1. F-43m CdS(110) on P-421m AgYTe2(100): ML-r2SCAN+rVV10 (remark: this method failed a lab check) interface separation energy 0.63 J m-2
2. I4/mmm TiAl3(112) on P63mc GaN(0001)A: ML-r2SCAN+rVV10 (remark: this method failed a lab check) interface separation energy 3.56 J m-2